Estimated by a model fitted to DFT

crystal, symmetry, case, functional, hopping barrier for long-range diffusion [eV]
Si, Fd-3m, "Ga migration by the interstitial mechanism, diamond-cubic, charge +3", ML-HSE06, 1.06